Estimated by a model fitted to DFT

Compound & System & Theory & Remark & (+1/0) thermodynamic transition level above the valence band edge [eV] \\
\hline
m-HfO2 & substitutional Na impurity at the Hf site paired with a substitutional N impurity at the O site & estimated HSE06 & shallow levels aren't counted & 1.94 \\